Estimated by a model fitted to DFT

estimated HSE06 gives In in place of one Hf atom beside a B_Hf substitution in ferroelectric orthorhombic HfO2 (remark: shallow levels aren't counted) a -3/-4 level relative to the VBM of 5.58 eV.
estimated r2SCAN gives Sc migration by the vacancy mechanism in SiC (space group P63mc) (4H, on C's site, paired with a vacancy of C, charge +1) a migration barrier of 4.36 eV.
ML-estimated HSE06 gives a complex of substitutional Mg on the Al site and Ge substituting for Al at nearest-neighbour separation in theta-Al2O3 a fixed-charge binding energy (q = +1) of 0.13 eV.
ML-HSE06 gives Zr on Ga's site next to interstitial Fe in wurtzite GaN a charge-conserving binding energy for Zr_Ga(+1) + Fe_i(+1) → Zr_Ga–Fe_i(+2) of -0.35 eV.
surrogate HSE06 predicts that interstitial Co next to a N interstitial in monoclinic Ga2O3 has a reaction energy gain for Co_i(+2) + N_i(0) → Co_i–N_i(+2) of 0.45 eV.
estimated HSE06 gives Li on Si's site next to Zn on Si's site in α-quartz SiO2 a stabilization energy of the pair in Li_Si(-2) + Zn_Si(-2) → Li_Si–Zn_Si(-4) of -1.75 eV.
estimated HSE06 gives a complex of a Mg atom occupying a Zn site and substitutional Mg on the Zn sublattice in zinc-blende ZnSe (space group F-43m) an equilibrium binding energy at the conduction band's bottom of 0.06 eV.
ML-predicted HSE06 predicts that substitutional Mg on the Zr sublattice beside In substituting for Si in ZrSiO4 (space group I41/amd) (remark: shallow levels aren't counted) has a distance of the +1/0 level below the conduction band of 6.15 eV.
ML-predicted HSE06 predicts that a complex of Ca substituting for Zr and one Mn atom in an interstitial position at nearest-neighbour separation in monoclinic ZrO2 (remark: shallow levels aren't counted) has a transition level above valence band (+1/0) of 2.42 eV.
ML-predicted HSE06 gives Mn on Zr's site next to S on O's site in Hf0.5Zr0.5O2 in hafnia's polar orthorhombic form, with Hf and Zr in alternate (001) planes (remark: shallow levels aren't counted) a ε(-3/-4) − E_V of 5.48 eV.
ML-r2SCAN gives Al substituting Zn and migrating via a Zn vacancy [-1] in zinc-blende ZnS a migration barrier of 1.63 eV.